Estimates, from a fitted model

For each compound: ML-estimated fundamental gap [eV]; ML-estimated bulk modulus [GPa]
monoclinic CrKGe2O6 [P21/c], 2.96, 90
BiNaAs2O6, 3.28, 53
LiLuGeO4, 5.59, 120
Li0.96Rb0.04SbTe2, 0.19, 27
Li2ZnSn0.61Si0.39S4, 3.02, 45
Hf0.1Zr0.9TaN3, 1.60, 260
PbCrLa2Cs4O9, 2.23, 44
BaNa2O2, 4.38, 58
tetragonal SrLi0.7SiAg1.3S4 [I-42m], 2.70, 54
CdSe0.98S0.02, 1.73, 53
Al0.03Ce0.97ZnSnS4, 1.83, 49
Ir4SrSb2Ge4, 0.40, 130
Nd3Ge2IO8, 4.21, 100
Rb2PbCl3Br3, 2.35, 13
Bi2Br2SO11, 3.92, 42
Ag2Rb2B2Se5, 2.28, 17
K2.7Rb0.3CrC6N6, 3.82, 18
NaSrInAs2, 1.01, 41
orthorhombic La3Y2Mg6.33S7O4 [Imma], 2.10, 90
SrPd3S4, 0.72, 100
Ni3As2WO9, 2.80, 110
cubic Au2Sr3Ge2Se8 [I-43d], 1.81, 39
Tb2Se3, 1.77, 75
AlSb0.97As0.03, 1.63, 57